# Output of a DFT surrogate for materials that may not exist

| compound | symmetry | method | Drude plasma energy ħΩ_p [eV] |
|---|---|---|---|
| La<sub>2</sub>Ag<sub>5</sub>Ga<sub>4</sub>Ge | Amm2 | ML-DFT (r2SCAN) | 3.22 |